Surrogate-model predictions

Crystal  Method  Remark  Result
Pd(111) on C-ended Ti3AlC(111) (antiperovskite structure)  estimated r²SCAN+rVV10  this method has passed no lab check, and failed one on pairs that react  separation work 4.45 J/m²
Re(0001)/scheelite-type CaWO4(001) stack  estimated r²SCAN+rVV10  this method failed a lab check: a work of adhesion's change between two substrates  separation work 0.94 J/m²
orthorhombic Nb5B6(010)/hexagonal Hf(10-11) interface  estimated r²SCAN+rVV10  -  ideal work of separation (W_sep) 4.56 J/m²
P42/n Zr3Ge(100) on I4/m Zr5Te4(100)  estimated r²SCAN+rVV10  -  ideal work of separation (W_sep) 1.62 J/m²
RuAl(110)/C40-type TaSi2(11−21) stack  estimated r²SCAN+rVV10  this method has passed no lab check, and failed one on pairs that react  separation work 4.02 J/m²
Pnma ZrPtGe(100) on Pm-3m ScPd3(110)  estimated r²SCAN+rVV10  -  ideal work of separation (W_sep) 3.9 J/m²
Ni(001) on NiSi2(110) (fluorite structure)  estimated r²SCAN+rVV10  this method has passed no lab check, and failed one on pairs that react  separation work 4.22 J/m²
tetragonal Nb5Ge3(110)/delafossite PtCoO2(0001) interface  estimated r²SCAN+rVV10  -  ideal work of separation (W_sep) 6.45 J/m²
hexagonal Zr5Ge3(10-10)/orthorhombic LaGaO3(001) interface  estimated r²SCAN+rVV10  this method failed a lab check: work of separation  ideal work of separation (W_sep) 3.05 J/m²
fcc Cu(111)/tetragonal AgYTe2(100) interface  estimated r²SCAN+rVV10  this method failed a lab check: work of separation  ideal work of separation (W_sep) 1.33 J/m²
P63/mmc WB2(0001) on P63/mmc V2AlC(0001)  estimated r²SCAN+rVV10  -  ideal work of separation (W_sep) 6.58 J/m²
Pnnm FeP2(001) on R-3c Fe2O3(01-12)  estimated r²SCAN+rVV10  -  ideal work of separation (W_sep) 1.93 J/m²
cubic LaMg2(111)/cubic CoSi(111) interface  estimated r²SCAN+rVV10  -  ideal work of separation (W_sep) 3.74 J/m²
I4/mmm Pt2Si(101) on P21 Te2O5(001)  estimated r²SCAN+rVV10  this method failed a lab check: work of separation  ideal work of separation (W_sep) 0.91 J/m²
fcc Ag(100)/cubic Co2MnGa(110) interface  estimated r²SCAN+rVV10  -  ideal work of separation (W_sep) 2.61 J/m²
tetragonal V8N(100)/pyrite-type PdAs2(110) interface  estimated r²SCAN+rVV10  -  ideal work of separation (W_sep) 3.88 J/m²
CsCl-type TbZn(100)/tetragonal MoSi2(001) interface  estimated r²SCAN+rVV10  -  ideal work of separation (W_sep) 3.35 J/m²
orthorhombic YSi(111)/chalcopyrite CuBS2(110) interface  estimated r²SCAN+rVV10  this method failed a lab check: work of separation  ideal work of separation (W_sep) 1.43 J/m²
hexagonal NbN(10-10)/L10 MnPt(110) interface  estimated r²SCAN+rVV10  -  ideal work of separation (W_sep) 2.47 J/m²
tetragonal TaTe4(100)/tetragonal CuGaSe2(110) interface  estimated r²SCAN+rVV10  this method failed a lab check: work of separation  ideal work of separation (W_sep) 0.27 J/m²
hexagonal TaB2(10-12)/trigonal SrMg2As2(0001) interface  estimated r²SCAN+rVV10  this method failed a lab check: work of separation  ideal work of separation (W_sep) 1.85 J/m²
bcc Li(100)/hexagonal BaAg5(11-21) interface  estimated r²SCAN+rVV10  -  ideal work of separation (W_sep) 1.34 J/m²
Pnma TiSi(110) on R-3c TeO3(01-12)  estimated r²SCAN+rVV10  this method failed a lab check: work of separation  ideal work of separation (W_sep) 6.25 J/m²
fcc Ni(100)/stannite Ag2ZnSnS4(001) interface  estimated r²SCAN+rVV10  this method failed a lab check: work of separation  ideal work of separation (W_sep) 2.3 J/m²
La(111)/YB-terminated aluminium diboride-type YB2(11−21) stack  estimated r²SCAN+rVV10  this method has passed no lab check, and failed one on pairs that react  separation work 2.5 J/m²
CsCl-type YbPd(111)/tetragonal LaCuOSe(102) interface  estimated r²SCAN+rVV10  this method failed a lab check: work of separation  ideal work of separation (W_sep) 1.46 J/m²
hexagonal Sm(0001)/cubic PdCu3(100) interface  estimated r²SCAN+rVV10  -  ideal work of separation (W_sep) 3.3 J/m²
fcc Al(100)/fluorite-type NiSi2(110) interface  estimated r²SCAN+rVV10  -  ideal work of separation (W_sep) 1.81 J/m²
marcasite-type CuSe2(010)/tetragonal Zr3GeO8(101) interface  estimated r²SCAN+rVV10  this method failed a lab check: work of separation  ideal work of separation (W_sep) 0.59 J/m²
C15 HfMo2(111)/tetragonal YSi2(001) interface  estimated r²SCAN+rVV10  -  ideal work of separation (W_sep) 4.35 J/m²
B2 YAg(110)/cubic BaTe(100) interface  estimated r²SCAN+rVV10  this method failed a lab check: work of separation  ideal work of separation (W_sep) 0.81 J/m²
Pnnm Pd2B(010) on P63/mmc Ti(10-10)  estimated r²SCAN+rVV10  -  ideal work of separation (W_sep) 4.18 J/m²